ML estimates for real and hypothetical materials

Calculations on Sc on Ac's site in Ac3ScO6 (Pbam) (in the growth that favours it most) with ML-r²SCAN with HSE06 band edges (remark: further charges may be stable) yield a formation energy for EF in the middle of the band gap of 1.3 eV. Calculations on the Vac(Se) defect in Na₂SiSe₃ (No. 36) (in the growth environment that most promotes this defect) with ML-r²SCAN with HSE06 band edges (remark: further charges may be stable) yield a formation energy for EF in the middle of the band gap of 1.4 eV. With ML-r²SCAN+rVV10 with HSE06 band edges, we obtain for Zn on Te's site in ZnCdTe2 (Pmn21) (in the growth that favours it most) (remark: further charges may be stable) a formation energy for EF in the middle of the band gap of 2.4 eV. With ML-r²SCAN+rVV10 with HSE06 band edges, we obtain for a substitutional dysprosium impurity at the indium site in CuInGeSe4 (I-4) (at the defect's most favorable μ limit) (remark: further charges may be stable) a formation energy for EF in the middle of the band gap of 1.3 eV. With ML-r²SCAN with HSE06 band edges, we obtain for the Mg(Ga) defect in Ca₂GaO₃ (No. 62) (in the growth environment that most promotes this defect) (remark: further charges may be stable) a formation energy for EF in the middle of the band gap of 0.2 eV. Calculations on the Hᵢ defect in chalcopyrite GaAlP₂ (in the growth environment that most promotes this defect) with ML-r²SCAN with HSE06 band edges (remark: further charges may be stable) yield a formation energy for EF in the middle of the band gap of 2.1 eV. With ML-r²SCAN+rVV10 with HSE06 band edges, we obtain for Te vacancy in Cd8Te4SeS3 (P-4m2) (in the growth that favours it most) (remark: further charges may be stable) a formation energy for EF in the middle of the band gap of 1.3 eV. Calculations on the Ni(In) defect in Ag₂InAlTe₄ (No. 82) (in the growth environment that most promotes this defect) with ML-r²SCAN+rVV10 with HSE06 band edges (remark: further charges may be stable) yield a formation energy for EF in the middle of the band gap of 0.8 eV. With ML-r²SCAN with HSE06 band edges, we obtain for Sb on Ra's site in Ra4Sb2O9 (P21/c) (in the growth that favours it most) (remark: further charges may be stable) a formation energy for EF in the middle of the band gap of 0.9 eV. Calculations on Ru on Na's site in Na2AgP (Cmcm) with an ML model of the study of a defect (r²SCAN, against HSE06's band edges) (remark: further charges may be stable) yield an E_f(defect) at EF = (EV + EC)/2 for the most favorable chemical potentials of 2.7 eV. With ML-r²SCAN with HSE06 band edges, we obtain for the Hᵢ defect in RuSb₂ (ruthenium diantimonide) (No. 58) (in the growth environment that most promotes this defect) (remark: further charges may be stable) a formation energy for EF in the middle of the band gap of 1.1 eV. Calculations on the In(Cd) defect in MgCdGe₂Te₄ (No. 160) (in the growth environment that most promotes this defect) with ML-r²SCAN+rVV10 with HSE06 band edges (remark: further charges may be stable) yield a formation energy for EF in the middle of the band gap of 0.3 eV. Calculations on the Vac(Se) defect in Mg₂ScCr₃Se₈ (No. 166) (in the growth environment that most promotes this defect) with ML-r²SCAN+rVV10 with HSE06 band edges (remark: further charges may be stable) yield a formation energy for EF in the middle of the band gap of 2.1 eV. With an ML model of the study of a defect (r²SCAN+rVV10, against HSE06's band edges), we obtain for the Bᵢ defect in AlS (aluminium monosulfide) (No. 160) (remark: further charges may be stable) an E_f(defect) at EF = (EV + EC)/2 for the most favorable chemical potentials of 3.4 eV. With ML-r²SCAN with HSE06 band edges, we obtain for the Vac(S) defect in Hg₈As₂Se₆S₇ (No. 4) (in the growth environment that most promotes this defect) (remark: further charges may be stable) a formation energy for EF in the middle of the band gap of 0.6 eV. Calculations on the Vac(Ca) defect in Ca₂Zr₃O₈ (No. 2) (in the growth environment that most promotes this defect) with ML-r²SCAN with HSE06 band edges (remark: further charges may be stable) yield a formation energy for EF in the middle of the band gap of 1.6 eV.